Machine-learning estimates, not calculations

ML-r²SCAN+rVV10 predicts that TaN(10-11) (P-6m2) on cubic SrHg(110) has an interfacial work of separation of 2.17 J m⁻².
ML-r²SCAN+rVV10 predicts that Fm-3m HgPo(110) on P63/mmc Cr2AlC(10-10) has an interfacial work of separation of 1.22 J m⁻².